Approximate values from a learned model for possibly hypothetical materials.

Compound; Symmetry; System; Method; E_vac − E_VBM [eV]
FrLa₂NaO₈V₂ (101) surface; P2₁/m; -; ML-r²SCAN; 1.86
HSSeV (10-11) surface; R3m; -; ML-r2SCAN+rVV10; 5.66
MgCu2O2; C2/c; (11-2) surface; ML-r2SCAN+U; 4.69
Hf₃N₂O₃ (001) surface; Cmcm; -; ML-r²SCAN; 5.46
rock-salt CdO (100) surface; -; -; ML-r2SCAN+rVV10; 5.01
O₈SiTiZr₂ (100) surface; I-42m; -; ML-r²SCAN; 7.56
Li₅ReN₄ (lithium rhenium nitride); Pmmn; (001) slab; ML-r²SCAN; 4.42
Ga₂ReBr₆ (gallium rhenium bromide); P-31c; (0001) slab; ML-r2SCAN+rVV10; 5.94